Rough figures, taken from calculations and perturbed at random

According to approximate HSE06, As on Si's site next to Be on Si's site in 4H-SiC (remark: at or just beyond a band edge in HSE06) has a location of ε(+1/0) above the valence band edge of 0.07 eV.
According to approximate HSE06, the nearest-neighbour configuration of a single S atom replacing O and a single Al atom replacing Hf in monoclinic HfO2 (remark: Al_Hf–S_O(+7) has rearranged away from the named sites; the host may rearrange around Al_Hf–S_O(+7); Al_Hf–S_O(+7) may not be converged; the host may rearrange around Al_Hf–S_O(+5); Al_Hf–S_O(+5) may not be converged; a level of Al_Hf–S_O may be missing) has a +7/+5 thermodynamic level below the CBM of 5.31 eV.